# Properties predicted by machine learning for possibly hypothetical materials (not calculations)

KMnP3O9 (space group Pnma) was studied in ML-r2SCAN+U, where its electron effective mass m* equals 0.55 m0. Na₃Cd₂SnF₉ (sodium cadmium tin fluoride) (space group P3̄m1, No. 164) was studied in ML-r²SCAN, where its electron effective mass m* equals 0.77 m0. Ru3Cs2PuO6 (space group P-1) was studied in ML-r²SCAN, where its electron effective mass m* equals 16.7 m0. Li3ZrCl7 (space group Cm) was studied in ML-r2SCAN+rVV10, where its electron effective mass m* equals 4.9 m0. C₁₃H₉Al₂FO₆S (space group P1̄, No. 2) was studied in ML-r2SCAN+rVV10, where its electron effective mass m* equals 7.5 m0. Within ML-r2SCAN+rVV10, Sr3Mg3Al2N6 (space group P2) is found to have an electron effective mass m* of 0.40 m0. Li₂MoO₃ (lithium molybdenum oxide) (space group C2/m, No. 12) was studied in ML-r2SCAN+U, where its electron effective mass m* equals 3.8 m0. Within ML-r2SCAN+U, Mn₃ScO₈ (manganese scandium oxide) (space group Cmc2₁, No. 36) is found to have an electron effective mass m* of 4.5 m0. Within ML-r²SCAN, BaNiO₃ (barium nickel oxide) (space group R32, No. 155) is found to have an electron effective mass m* of 3.5 m0. Within ML-r2SCAN+U, CaSnVCl₆ (calcium tin vanadium chloride) (space group P3̄1c, No. 163) is found to have an electron effective mass m* of 1.51 m0. CaCdGa₄O₈ (calcium cadmium gallium oxide) (space group Imm2, No. 44) was studied in ML-r²SCAN, where its electron effective mass m* equals 0.32 m0. Zn₂TiF₈ (zinc titanium fluoride) (space group C2/m, No. 12) was studied in ML-r2SCAN+rVV10, where its electron effective mass m* equals 10.1 m0. Within ML-r²SCAN, Al₂Se₁₁Te₄Zn₁₂ (space group Cmc2₁, No. 36) is found to have an electron effective mass m* of 0.157 m0. Within ML-r2SCAN+rVV10, Cs₂Sn₂Te₅ (cesium tin telluride) (space group C2/m, No. 12) is found to have an electron effective mass m* of 0.47 m0. Within ML-r2SCAN+rVV10, C₁₀H₈N₆Se₂Zn (space group Cmce, No. 64) is found to have an electron effective mass m* of 4.0 m0. GeO₆Pt₂ (space group C2/m, No. 12) was studied in ML-r2SCAN+rVV10, where its electron effective mass m* equals 0.99 m0. BaGd₂O₄ (barium gadolinium oxide) (space group P2₁/c, No. 14) was studied in ML-r2SCAN+U, where its electron effective mass m* equals 1.13 m0. Lu2SnO4 (space group Pmmn) was studied in ML-r²SCAN, where its electron effective mass m* equals 0.62 m0. ordered K₀.₅Na₀.₅VPO₅ (space group C2/c, No. 15) was studied in ML-r2SCAN+U, where its electron effective mass m* equals 4.8 m0. AlBH₆ (space group C2/c, No. 15) was studied in ML-r2SCAN+rVV10, where its electron effective mass m* equals 0.72 m0. C₆H₈AlIN₂ (space group P2₁/c, No. 14) was studied in ML-r2SCAN+rVV10, where its electron effective mass m* equals 6.4 m0. Ba₃SrRu₂O₉ (barium strontium ruthenium oxide) (space group P6₃mc, No. 186) was studied in ML-r²SCAN, where its electron effective mass m* equals 6.4 m0. Within ML-r2SCAN+U, Cl₆Cr₂I₉O₄₅V₃ (space group P2₁2₁2₁, No. 19) is found to have an electron effective mass m* of 19.3 m0. AlIn₄Ga₇S₁₈ (aluminum indium gallium sulfide) (space group P4/nnc, No. 126) was studied in ML-r2SCAN+rVV10, where its electron effective mass m* equals 0.31 m0.